Estimates for ideal, clean interfaces

With ML-r²SCAN+rVV10, we obtain for P4/nmm LaOF(001) on C2/m Al2O3(100) an ideal work of separation (W_sep) of 0.9 J m-2. With ML-r²SCAN+rVV10, we obtain for Pm-3m ScAl3(100) on Fm-3m ScS(100) an ideal work of separation (W_sep) of 1.2 J m-2. With ML-r²SCAN+rVV10, we obtain for a film of Hf (0001) on TaSi₂ (101̄1) (remark: this method has passed no lab check, and failed one on pairs that react) a separation work of 3.9 J m-2. Calculations on BP (111)B on a CaMg₂N₂ (0001) substrate with ML-r²SCAN+rVV10 yield an ideal work of separation (W_sep) of 2.7 J m-2. With ML-r²SCAN+rVV10, we obtain for Nb₃Au (111) on a Cu (111) substrate an ideal work of separation (W_sep) of 3.4 J m-2. With ML-r²SCAN+rVV10, we obtain for Ni₂B (110) on a La₂O₂S (0001) substrate (remark: this method failed a lab check: work of separation) an ideal work of separation (W_sep) of 2 J m-2. Calculations on SrNb₄O₆ (001) on an InGaAs₂ (001) [zincblende (100)] substrate with ML-r²SCAN+rVV10 (remark: this method failed a lab check: work of separation) yield an ideal work of separation (W_sep) of 1.3 J m-2. With ML-r²SCAN+rVV10, we obtain for β-Co (111) on a SrV₂O₆ (100) substrate (remark: this method failed a lab check: work of separation) an ideal work of separation (W_sep) of 0.7 J m-2.